Output of a DFT surrogate for possibly hypothetical materials:

glassy NbB (atomic ratio Nb:B = 54:46, mass density 2.215 g cm⁻³) was studied in ML-r²SCAN+rVV10 (remark: a learned potential made the glass), where its Young's modulus equals 245 GPa. Within ML-r²SCAN+rVV10, glassy Al–Si–O–N (32.3 at.% Al, 7.6 at.% Si, 52.9 at.% O and 7.2 at.% N) (remark: a learned potential made the glass) is found to have a Young's modulus of 155 GPa.